Estimates from a network trained on simulations (not simulated directly).

Calculations on amorphous Si0.64B0.27Mg0.09Ox with ML-r2SCAN+rVV10 (remark: a learned potential made the glass) yield a mean coordination of the cations of 3.8. Calculations on amorphous zinc indium tin oxide (In/(Zn+In+Sn) = 0.25, Sn/(Zn+In+Sn) = 0.19) with ML-r2SCAN+rVV10 (remark: a learned potential made the glass) yield a mean coordination of the cations of 4.9. With ML-r2SCAN+rVV10, we obtain for amorphous indium zinc tin oxide (Zn/(In+Zn+Sn) = 0.37, Sn/(In+Zn+Sn) = 0.08) (remark: a learned potential made the glass) a mean coordination of the cations of 5.1. With ML-r2SCAN+rVV10, we obtain for amorphous Y77Si23 oxide (remark: a learned potential made the glass) a mean coordination of the cations of 5.9. Calculations on amorphous Sc92Si8 oxynitride with 31% N with ML-r2SCAN+rVV10 (remark: a learned potential made the glass) yield a mean coordination of the cations of 5.5. Calculations on amorphous Si42Ge40Fe18 oxide with ML-r2SCAN+rVV10 (remark: a learned potential made the glass) yield a mean coordination of the cations of 4.1. Calculations on amorphous Te0.51Ba0.37Ti0.12Ox with ML-r2SCAN+rVV10 (remark: a learned potential made the glass) yield a mean coordination of the cations of 5.4. Calculations on amorphous HfZrTiSiOx (Hf:Zr:Ti:Si = 45:39:10:6) with ML-r2SCAN+rVV10 (remark: a learned potential made the glass) yield a mean coordination of the cations of 6.2. Calculations on amorphous germanium aluminum yttrium oxynitride (Ge0.57Al0.3Y0.13O1.53N0.17) with ML-r2SCAN+rVV10 (remark: a learned potential made the glass) yield a mean coordination of the cations of 4.7. With ML-r2SCAN+rVV10, we obtain for amorphous Ga54In46 oxide (remark: a learned potential made the glass) a mean coordination of the cations of 5.1. With ML-r2SCAN+rVV10, we obtain for amorphous Ta69Ca19B12 oxynitride with 34% N (remark: a learned potential made the glass) a mean coordination of the cations of 5.3. With ML-r2SCAN+rVV10, we obtain for amorphous aluminum zirconium hafnium titanium oxynitride (Al0.41Zr0.31Hf0.16Ti0.12O1.613N0.121) (remark: a learned potential made the glass) a mean coordination of the cations of 5.6. With ML-r2SCAN+rVV10, we obtain for amorphous Zn46Si29Ga25 oxide (remark: a learned potential made the glass) a mean coordination of the cations of 4.2. Calculations on amorphous PTiOx (P:Ti = 89:11) with ML-r2SCAN+rVV10 (remark: a learned potential made the glass) yield a mean coordination of the cations of 4.3. Calculations on amorphous Ga0.43Si0.39W0.18Ox with ML-r2SCAN+rVV10 (remark: a learned potential made the glass) yield a mean coordination of the cations of 4.3. Calculations on amorphous Sr47Mg32Ga15Zn6 oxide with ML-r2SCAN+rVV10 (remark: a learned potential made the glass) yield a mean coordination of the cations of 5.1. Calculations on amorphous SiZrOx (Si:Zr = 68:32) with ML-r2SCAN+rVV10 (remark: a learned potential made the glass) yield a mean coordination of the cations of 4.5. Calculations on amorphous Sn0.74In0.14W0.12Ox with ML-r2SCAN+rVV10 (remark: a learned potential made the glass) yield a mean coordination of the cations of 5.8. With ML-r2SCAN+rVV10, we obtain for amorphous Si0.5Y0.42Sr0.08Ox (remark: a learned potential made the glass) a mean coordination of the cations of 5.3. With ML-r2SCAN+rVV10, we obtain for amorphous Te54Co46 oxide (remark: a learned potential made the glass) a mean coordination of the cations of 4.3. With ML-r2SCAN+rVV10, we obtain for amorphous Si0.6La0.16Ca0.14Na0.1Ox (remark: a learned potential made the glass) a mean coordination of the cations of 4.9. With ML-r2SCAN+rVV10, we obtain for amorphous Hf82Mg12Sr6 oxynitride with 17% N (remark: a learned potential made the glass) a mean coordination of the cations of 6.0. Calculations on amorphous Ti51Al29Si11Mo9 oxide with ML-r2SCAN+rVV10 (remark: a learned potential made the glass) yield a mean coordination of the cations of 5.1. With ML-r2SCAN+rVV10, we obtain for amorphous La0.65Mg0.35Ox (remark: a learned potential made the glass) a mean coordination of the cations of 5.7.